This document contains no calculations or measurements, only machine-learned estimates of what each named method would give. Some random noise has been added.

At the ML-predicted HSE06 level, the neutral-pair binding energy for P on the Si sublattice immediately neighbouring substitutional Mg on the Si site in silicon is 2.02 eV.
ML-predicted HSE06 | an interstitial Au atom and one F atom in an interstitial position side by side in SrTiO3 (I4/mcm) | defect binding energy (pair and separate parts all uncharged, positive means bound) | 1.16 eV
System: one Au atom in an interstitial position at the interface of V2B3 on Si(001) (remark: an idealized interface); functional: ML-predicted r2SCAN; best-site segregation energy (interface minus semiconductor interior): about -2.6 eV.
Result for a pair of adjacent defects in silicon comprising substitutional Ca on the Si site and an interstitial Zr atom, ML-predicted HSE06 level, binding energy (neutral pair relative to its separate neutral parts, positive if bound): 2.61 eV.
The ML-predicted r2SCAN energy of segregation (dopant at the optimal interface site minus dopant in the semiconductor) for an interstitial O atom at the interface between PtSi and Ge(111) (remark: an idealized interface) is -0.5 eV.
If ML-predicted r2SCAN is used for the Ir(001)-on-TiO2-ended cubic perovskite-type BaTiO3(001) interface carrying B at 0.44 monolayer coverage (remark: not checked against measurements), the resulting relaxed work of separation is 2.09 J/m2.
[ML-predicted HSE06] The pair binding energy (neutral charge states, negative if unbound) for one Ag atom adsorbed on the sheet as a nearest neighbour of a single Sc adatom in monolayer MoSe2 is 2.1 eV.
According to ML-predicted r2SCAN+rVV10, the relaxed film-substrate work of separation for a film of Mg(0001) on ζ-Fe2N-type Mo2C(111) with 3/4 ML of H at the interface (remark: this method has passed no lab check, and failed one on pairs that react) equals about 2.30 J/m².
Turning to one Pd atom in an interstitial position and Zn occupying one Ge site side by side in rutile GeO2, the ML-predicted HSE06 association energy (energy released on pairing, with all species neutral) amounts to 5.09 eV.
Within the ML-predicted r2SCAN+rVV10 approximation, the relaxed work of separation (impurity left on the energetically preferred surface) for Ce(001) in contact with anti-CdI2-type Ta2C(01-11) across an interface containing P at 11.5 atoms per nm² (remark: this method has passed no lab check, and failed one on pairs that react) takes the value about 2.07 J/m2.
Q: What is the ML-predicted r2SCAN+rVV10 impurity-modified work of separation for Pb(001)/LaB6(111) (calcium hexaboride structure) with 8.7 atoms/nm² of O between film and substrate (remark: this method has passed no lab check, and failed one on pairs that react)? A: about 0.3 J/m².
In the case of a pair of adjacent defects in SiGe comprising Nb substituting for Si and In occupying one Ge site, the neutral binding energy (referenced to the two isolated neutral defects, positive if pairing is favoured) from ML-predicted HSE06 is 0.64 eV.
For a system consisting of Si substituting for Ge located at the Ge(110)/LaSi boundary (remark: an idealized interface), the ML-predicted r2SCAN bulk-to-interface transfer energy (dopant energy at the best interface site minus that in the semiconductor) is about 0.2 eV.
The short answer is that the ML-predicted HSE06 pair binding energy (energy of the isolated neutral defects minus that of the neutral pair) for a single Bi atom replacing N next to W on the Ga sublattice in wurtzite GaN is 1.11 eV.
